# Neural-network predictions for possibly hypothetical materials

- amorphous Zr77Cu23 oxynitride with 18% N: ML-r²SCAN+rVV10 (remark: a learned potential made the glass) gravimetric density 5.60 g/cm³
- amorphous 59ZnO-28.2In2O3-12.8SiO2 (mol%): ML-r²SCAN+rVV10 (remark: a learned potential made the glass) gravimetric density 5.91 g/cm³
- amorphous 58.2WO3-36TiO2-5.8Bi2O3 (mol%): ML-r²SCAN+rVV10 (remark: a learned potential made the glass) gravimetric density 5.49 g/cm³
- amorphous 53Al2O3·26Sc2O3·21Lu2O3: ML-r²SCAN+rVV10 (remark: a learned potential made the glass) gravimetric density 4.80 g/cm³
- amorphous B52Si30La18 oxide: ML-r²SCAN+rVV10 (remark: a learned potential made the glass) gravimetric density 3.13 g/cm³
- amorphous Co67Nb19Si14 alloy: ML-r2SCAN (remark: a learned potential made the glass) gravimetric density 8.34 g/cm³
- amorphous 81.7ZrO2-7.5Bi2O3-10.8TiO2 (mol%): ML-r²SCAN+rVV10 (remark: a learned potential made the glass) gravimetric density 5.89 g/cm³
- a-Ge25Te48Se27: ML-r²SCAN+rVV10 (remark: a learned potential made the glass) gravimetric density 4.98 g/cm³
- amorphous In73Si11Ge9Zn7 oxide: ML-r²SCAN+rVV10 (remark: a learned potential made the glass) gravimetric density 6.14 g/cm³
- amorphous Ta53Hf26Mo21 oxide: ML-r²SCAN+rVV10 (remark: a learned potential made the glass) gravimetric density 7.22 g/cm³
- amorphous Ge54Te46: ML-r²SCAN+rVV10 (remark: a learned potential made the glass) gravimetric density 5.50 g/cm³
- amorphous Fe71Sr15Cu14: ML-r2SCAN (remark: a learned potential made the glass) gravimetric density 6.22 g/cm³
- amorphous 66.7HfO2-33.3B2O3 (mol%): ML-r²SCAN+rVV10 (remark: a learned potential made the glass) gravimetric density 6.25 g/cm³
- a-Hf0.52Al0.48O0.844N0.611: ML-r²SCAN+rVV10 (remark: a learned potential made the glass) gravimetric density 7.23 g/cm³
- amorphous La61Zr23Al16 oxide: ML-r²SCAN+rVV10 (remark: a learned potential made the glass) gravimetric density 5.71 g/cm³
- a-Ge30Te54S16: ML-r²SCAN+rVV10 (remark: a learned potential made the glass) gravimetric density 4.90 g/cm³
- amorphous Hf98W2 oxide: ML-r²SCAN+rVV10 (remark: a learned potential made the glass) gravimetric density 9.46 g/cm³
- amorphous 27.2Y2O3-24Al2O3-40SiO2-8.8B2O3 (mol%): ML-r²SCAN+rVV10 (remark: a learned potential made the glass) gravimetric density 3.64 g/cm³
- amorphous 74.9SiO2-22.6GeO2-2.6B2O3 (mol%): ML-r²SCAN+rVV10 (remark: a learned potential made the glass) gravimetric density 2.53 g/cm³
- a-Si0.51Al0.49O1.129N0.417: ML-r²SCAN+rVV10 (remark: a learned potential made the glass) gravimetric density 2.86 g/cm³
- amorphous Co80Al14Ta6 alloy: ML-r2SCAN (remark: a learned potential made the glass) gravimetric density 8.81 g/cm³
- amorphous La50Si39Se11 oxide: ML-r²SCAN+rVV10 (remark: a learned potential made the glass) gravimetric density 4.87 g/cm³
- amorphous In14Nb86 alloy: ML-r²SCAN+rVV10 (remark: a learned potential made the glass) gravimetric density 8.18 g/cm³
- amorphous 69.3SiO2-22.2B2O3-8.5Al2O3 (mol%): ML-r²SCAN+rVV10 (remark: a learned potential made the glass) gravimetric density 2.13 g/cm³
- amorphous 80HfO2-12TiO2-8SrO (mol%): ML-r²SCAN+rVV10 (remark: a learned potential made the glass) gravimetric density 8.44 g/cm³
- a-Ge31S60Se9: ML-r²SCAN+rVV10 (remark: a learned potential made the glass) gravimetric density 2.80 g/cm³
- amorphous 79.6SnO2-6.6In2O3-9.9ZrO2-3.9Ga2O3 (mol%): ML-r²SCAN+rVV10 (remark: a learned potential made the glass) gravimetric density 6.44 g/cm³
- amorphous Sn47Hf41W12 oxide: ML-r²SCAN+rVV10 (remark: a learned potential made the glass) gravimetric density 7.64 g/cm³
- a-Si80B12Sc8: ML-r2SCAN (remark: a learned potential made the glass) gravimetric density 3.73 g/cm³
- amorphous 31Ta2O5-59.2HfO2-9.9Al2O3 (mol%): ML-r²SCAN+rVV10 (remark: a learned potential made the glass) gravimetric density 7.96 g/cm³
- amorphous Co81Ir12Fe7 alloy: ML-r2SCAN (remark: a learned potential made the glass) gravimetric density 10.50 g/cm³
- a-Si0.83Hf0.17O1.31N0.46: ML-r²SCAN+rVV10 (remark: a learned potential made the glass) gravimetric density 3.64 g/cm³